Surrogate-model predictions

Mo3Al2C(100)/Pt5Se4(001) stack by ML-estimated r2SCAN+rVV10 → W_sep 2.41 J/m2
ScAl3(111)/MgV2O6(001) stack by ML-estimated r2SCAN+rVV10 (remark: this method failed a lab check: work of separation) → W_sep 1.36 J/m2
VNi3(112)/Zr2InN(0001) stack by ML-estimated r2SCAN+rVV10 → W_sep 4.84 J/m2
Nb3Te4(10-10)/LaGa2(0001) stack by ML-estimated r2SCAN+rVV10 → W_sep 1.65 J/m2
ZrSi(001)/Cu(100) stack by ML-estimated r2SCAN+rVV10 → W_sep 3.05 J/m2
As(0001)/Pd2B(010) stack by ML-estimated r2SCAN+rVV10 → W_sep 1.3 J/m2
Ag(100)/MgB4(100) stack by ML-estimated r2SCAN+rVV10 (remark: this method failed a lab check: work of separation) → W_sep 1.28 J/m2
hexagonal La(0001)/Zr5Ge3(10-10) stack by ML-estimated r2SCAN+rVV10 → W_sep 2.61 J/m2